Formula, Symmetry, Functional, States at the Fermi level [per eV per atom]
SnZr₇, Fm-3m, ML-r2SCAN, 1.16